Task: estimate the ML-r²SCAN result for a neutral N vacancy in ZnScN (space group P3) (N-rich).
Answer: formation energy 3.71 eV

Task: estimate the ML-r²SCAN result for neutral V_{In} in Ba2InN (space group No. 194) (In-rich chemical potentials).
Answer: formation energy 0.77 eV

Q: What does ML-r²SCAN give for a neutral Ga vacancy in Lu5Ga3 (space group P63/mcm) (Ga-rich)?
A: The formation energy is 2.07 eV.

Task: estimate the ML-r²SCAN result for neutral V_{Au} in SmCoAu (space group No. 62) (Au-rich chemical potentials).
Answer: formation energy 1.92 eV

Q: What does ML-r²SCAN give for neutral V_{O} in K4BeAl3Ti3O12(AsO4) (space group No. 1) (O-rich chemical potentials)?
A: The formation energy is 2.32 eV.

Task: estimate the ML-r²SCAN result for neutral V_{Cd} in RaSmCdPSe2 (space group No. 63) (Cd-rich chemical potentials).
Answer: formation energy 1.93 eV

Task: estimate the ML-r²SCAN result for neutral V_{N} in ZnN2 (space group No. 58) (N-rich chemical potentials).
Answer: formation energy 0.88 eV

Task: estimate the ML-r²SCAN+rVV10 result for a neutral S vacancy in Mg6Cd4Sn3Ge2S20 (space group Cm) (S-rich).
Answer: formation energy 1.30 eV